compound & symmetry & theory & static k value \\
\hline
Cu3O8Sr2 & #12 & ML-r2SCAN+U & 13.4 \\
MoO5Se & #1 & ML-r2SCAN and r2SCAN+rVV10 & 14.1 \\
InLa30LuO48 & #3 & ML-r2SCAN and HSE06 & 19.1 \\
LiHgPS4 & I-4 & ML-r2SCAN and r2SCAN+rVV10 & 10.9 \\
Cd2Fr2STe2 & #12 & ML-r2SCAN and r2SCAN+rVV10 & 10.2 \\
YCoSe & P213 & ML-DFT (r2SCAN) & 27.5 \\
O6SbSrV & #14 & ML-DFT (r2SCAN) & 13.3 \\
BN2Rb3 & #15 & ML-r2SCAN and r2SCAN+rVV10 & 8.3 \\
CaInO10Sc3Sr3 & #36 & ML-DFT (r2SCAN) & 18.4 \\
NaSbSe2 & R-3m & ML-DFT (r2SCAN) & 103 \\
sodium yttrium borohydride & #111 & ML-r2SCAN and r2SCAN+rVV10 & 4.62 \\
NiO6SnTe & #163 & ML-r2SCAN+U and HSE06 & 10.5 \\
GeO6RuTi & #2 & ML-r2SCAN+U, with HSE06's ε∞ & 31.3 \\
C3CdKN3O3 & #62 & ML-DFT (r2SCAN) & 5.39 \\
cubic dirubidium hexafluoromanganate & - & ML-r2SCAN+U and HSE06 & 4.65 \\
Au2MgS7SnTh & #2 & ML-r2SCAN and r2SCAN+rVV10 & 15.3 \\